A fitted model's guesses for real and hypothetical materials (not calculations)

1. ThYbTe6 homobilayer: ML-r2SCAN+rVV10 (remark: this method failed a lab check) interlayer separation energy 0.37 J/m2
2. orthorhombic Rb2CdSn in Cmcm: ML-DFT (r2SCAN) E_form -0.3 eV per atom
3. cubic BaZnSe2 in Fm-3m, zinc self-interstitial: ML-r2SCAN with HSE06 band edges (remark: further charges may be stable) E(0/+1) - E_VBM 1.4 eV
4. orthorhombic Ca2Ga2Se2S3 in Pbca: ML-r2SCAN+D4 E_form -1.5 eV per atom
5. rhombohedral AgPaCS in R-3m: ML-DFT (r2SCAN) effective mass of electrons 1.8 m0
6. rhombohedral YHfFe2SnPN6 in R3: ML-DFT (r2SCAN) E_form -0.7 eV per atom
7. amorphous silicon titanium oxynitride (Si0.72Ti0.28O0.364N1.091): ML-r2SCAN with HSE06's shift (remark: a learned potential made the glass; this method failed a lab check) predicted E_g (Tauc) 3.3 eV
8. K2BaOsO6 in I4/m: ML-DFT (r2SCAN) E_form -1.8 eV per atom
9. a-Zn0.74W0.17In0.09O1.39: ML-r2SCAN+rVV10 (remark: a learned potential made the glass) formation energy -1.8 eV per atom
10. P-4m2 AlInAs2(100) [zincblende (110)] on P-3m1 CaMg2Bi2(01-11), fit 4: ML-r2SCAN+rVV10 (remark: this method failed a lab check) work of interfacial separation 0.6 J/m2
11. I4/mmm MoSi2(110) on an Ibam SiSe2(010) substrate: ML-r2SCAN+rVV10 (remark: this method failed a lab check) work of interfacial separation 0.6 J/m2
12. monoclinic Na2In2GeSe6(021) slab in Cc: ML-r2SCAN+rVV10 ionisation energy 5.4 eV